Estimates for ideal, clean interfaces

We ran ML-predicted r²SCAN+rVV10 on P-3m1 PdTe2(0001) on P63/mmc NiSb(10-11) and found that its ideal work of separation (W_sep) is 1.49 J/m².
When Al-terminated 211 MAX-structured V2AlC (0001) with a Ta (110) overlayer is calculated with ML-predicted r²SCAN+rVV10 (remark: this method has passed no lab check, and failed one on pairs that react), the separation work is 4 J/m².